According to ML-r²SCAN, the neutral point defect V_H in C₁₀H₉ClO₂ [No. 2] (H-rich) has a formation energy of 1.90 eV. According to ML-r²SCAN, the neutral point defect V_N in Hf₃TiN₄ [No. 221] (N-rich) has a formation energy of 3.27 eV. At the ML-r²SCAN level, the neutral point defect V_Sn in Sn₂SbTe [No. 123] (Sn-rich) shows a formation energy of 0.36 eV. According to ML-r²SCAN, the neutral point defect V_Hf in Hf₃Ga [No. 63] (Hf-rich) has a formation energy of 2.56 eV. At the ML-r²SCAN level, the neutral point defect V_Sc in ScSeGe [No. 189] (Sc-rich) shows a formation energy of 3.64 eV. At the ML-r2SCAN+rVV10 level, the neutral point defect V_Se in Lu₂Se₃ [No. 166] (Se-rich) shows a formation energy of 4.65 eV. According to ML-r²SCAN, the neutral point defect V_Co in Co₂PtIrAl₄ [No. 166] (Co-rich) has a formation energy of 0.40 eV. According to ML-r²SCAN, the neutral point defect V_Ni in CaNiCu [No. 62] (Ni-rich) has a formation energy of 0.52 eV. According to ML-r²SCAN, the neutral point defect V_Al in Zr₅AlPb₂ [No. 140] (Al-rich) has a formation energy of 3.34 eV. According to ML-r²SCAN, the neutral point defect V_O in RbOs₂O₆ [No. 162] (O-rich) has a formation energy of 2.94 eV. According to ML-r2SCAN+rVV10, the neutral point defect V_Ga in Ag₂GaInTe₄ [No. 82] (Ga-rich) has a formation energy of 2.49 eV. At the ML-r2SCAN+rVV10 level, the neutral point defect V_O in SrSiMoO₆ [No. 149] (O-rich) shows a formation energy of 3.59 eV. At the ML-r²SCAN level, the neutral point defect V_N in Ce₄CN₃ [No. 166] (N-rich) shows a formation energy of 3.34 eV. According to ML-r2SCAN+rVV10, the neutral point defect V_P in RuIrSbPS₂ [No. 4] (P-rich) has a formation energy of 3.43 eV. At the ML-r²SCAN level, the neutral point defect v_Rh in V₂Fe₃Rh₃ [No. 47] (Rh-rich) shows a formation energy of 2.44 eV. According to ML-r²SCAN, the neutral point defect V_O in Sc₆Tl₂O [No. 225] (O-rich) has a formation energy of 6.28 eV. At the ML-r²SCAN level, the neutral point defect V_O in Sr₃BiO₅ [No. 6] (O-rich) shows a formation energy of 1.93 eV. According to ML-r2SCAN+rVV10, the neutral point defect V_Te in Li₁₆Al₇In₂Ga₇Te₃₂ [No. 4] (Te-rich) has a formation energy of 2.10 eV. At the ML-r²SCAN level, a neutral O vacancy in Cd2AlPO6 [R3] (O-rich) shows a formation energy of 4.33 eV. According to ML-PBEsol, the neutral point defect V_Se in Sc₅Se₄S [No. 87] (Se-rich) has a formation energy of 3.94 eV. At the ML-r2SCAN+U level, a neutral O vacancy in YGe2TaO8 [I-4m2] (O-rich) shows a formation energy of 3.80 eV. According to ML-r2SCAN+rVV10, the neutral point defect V_N in YbPbN [No. 129] (N-rich) has a formation energy of 0.89 eV. According to ML-r²SCAN, the neutral point defect V_La in La₃Pd₄Zn₄ [No. 71] (La-rich) has a formation energy of 3.11 eV. At the ML-r²SCAN level, the neutral point defect V_O in Cs₆Cd₂O₅ [No. 8] (O-rich) shows a formation energy of 2.51 eV.